Predictions of a model fitted to DFT for known or invented materials.

With ML-r2SCAN, we obtain for F dissolved in Ag at 600 K a grain boundary segregation free energy of -0.61 eV.

With ML-PBEsol, we obtain for NiB₃ in #12 a bulk modulus of 247 GPa.

With ML-r2SCAN, we obtain for a dilute Ta solute in Sn in I41/amd an impurity solution energy relative to its pure element of 2.21 eV.

With ML-RPBE, we obtain for the (010) surface of AgSi2As3 in Cc an energy of adsorption of OOH (GGA-RPBE) of 2.83 eV.

With ML-r²SCAN on a learned potential's paths, we obtain for O vacancy (Va_O) diffusion in Mg₃WO₆ in #14 (ion charge: -2, path: the easiest) a migration energy of 1.05 eV.

With ML-r2SCAN, we obtain for BiBa on amorphous SiO2 (remark: a learned potential made the glass) an unrelaxed interfacial separation energy per unit area of 1.28 J/m².

Calculations on the (001) surface plane of AgCd₂AlS₄ in #121 (from the bulk band edges) with ML-r²SCAN+rVV10 yield an ionisation energy of 5.71 eV.

With ML-r²SCAN+rVV10, we obtain for a cubic lead sulfide (100)/rhombohedral RbTbS₂(101̄4) stack (remark: this method failed a lab check) a work of separation of 0.75 J/m².

Calculations on Ba3MgAl3 in Pmmn with ML-r2SCAN yield a modulus of elasticity in shear of 14.6 GPa.

Calculations on MgTiIn in Pmmn with ML-r2SCAN yield an intraband plasma frequency of 2.63 eV.

With ML-r²SCAN+rVV10, we obtain for Be₂NOF₅ in #19 a heat of formation of -2.50 eV/atom.

With ML-r²SCAN+rVV10, we obtain for non-crystalline La–Si–Zr–O (17.8 at.% La, 11.3 at.% Si, 7.3 at.% Zr and 63.7 at.% O) (remark: a learned potential made the glass) a formation energy per atom of -3.55 eV/atom.

Calculations on Fm-3m TiN(100) on P-3m1 SrMg2Sb2(10-11) with ML-r²SCAN+rVV10 with HSE06 band edges (remark: this method failed a lab check) yield an electron injection barrier of 0.47 eV.

With ML-r²SCAN+rVV10 with HSE06 band edges, we obtain for an antiperovskite potassium auride oxide (110)/trigonal lanthanum oxide (011̄1) heterostructure an E_v(K₃AuO) - E_v(La₂O₃) of 1.86 eV.

With ML-r²SCAN+rVV10, we obtain for monolayer HfS2 on Mo(100) an unrelaxed separation energy per unit area of 2.70 J/m².

With ML-HSE06 with spin–orbit coupling, we obtain for the MgSe₀.₂₅Te₀.₇₅/Zn₀.₁₈₇₅Cd₀.₃₁₂₅Mg₀.₅Se heterojunction grown on Zn₀.₁₂₅Mg₀.₈₇₅Se(001) (remark: this method failed a lab check) an E_v(MgSe₀.₂₅Te₀.₇₅) - E_v(Zn₀.₁₈₇₅Cd₀.₃₁₂₅Mg₀.₅Se) of 0.75 eV.

Calculations on a Sm-for-Mg substitution in Ag₂MgSiTe₄ in #121 (in the growth that favours it most) with ML-r²SCAN+rVV10 with HSE06 band edges (remark: further charges may be stable) yield a formation energy ΔE_f with the Fermi level at the center of the bandgap of 1.65 eV.

Calculations on an orthorhombic indium(I) iodide (010)/orthorhombic germanium selenide (001) stack with ML-r²SCAN+rVV10 (remark: this method failed a lab check) yield a work of separation of 0.34 J/m².

Calculations on the (0001) surface plane of Ra₃(PO₄)₂ in #166 with ML-r²SCAN+rVV10 yield an ionisation energy of 4.33 eV.

Calculations on monolayer InSe on Pt(100) with ML-r²SCAN+rVV10 with HSE06 band edges (remark: this method failed a lab check) yield an electron injection barrier of 0.64 eV.

Calculations on ScTi₇Te₂Rh₂ in #150 with ML-r²SCAN+rVV10 yield a heat of formation of -0.59 eV/atom.

Calculations on C₁₀H₁₃NO₅ in #2 with ML-r²SCAN+rVV10 yield a hole eff. mass of 8.9 m₀.

With an ML model of a dielectric-dependent hybrid with spin–orbit coupling, we obtain for the barium zirconate/PbHf₀.₂₅Sn₀.₇₅O₃ heterojunction grown on PrScO₃(001) (remark: this method failed a lab check) an E_c(PbHf₀.₂₅Sn₀.₇₅O₃) - E_c(BaZrO₃) of -0.97 eV.

With ML-r2SCAN, we obtain for Cd2Sb2O7 in Fd-3m a hole eff. mass of 3.9 m₀.